Zn(0001) on BaF2(111) (fluorite structure) by ML-r2SCAN+rVV10 with HSE06 band edges => electron barrier 3.26 eV
MgP2 [P21/c] by ML-r2SCAN+rVV10 => mean lattice thermal conductivity with one isotope of each element at 300 K by the Boltzmann equation in r2SCAN 11.1 W/(m K)
In2HgGeO6 [Pnn2] by ML-r²SCAN => electronic permittivity 4.53
crystalline NbZrN2 gate on HfSiO4 by ML-r²SCAN (remark: a learned potential made the glass) => unrelaxed work of separation 1.03 J/m²
largely disordered RbAu gate on HfO2 by ML-r²SCAN (remark: a learned potential made the glass; this method failed a lab check) => effective work function 3.60 eV
SrSc2GaCuO6 [P63mc] by ML-r²SCAN => static dielectric constant 15.7
HfO(HNO3)13(XeF2)16(NO3)2(OH)·H2O [Cm] by ML-r2SCAN+D4 => estimated band gap 0.89 eV
InAl4Sc2SbO12 [Pmm2] by ML-r²SCAN => estimated band gap 2.90 eV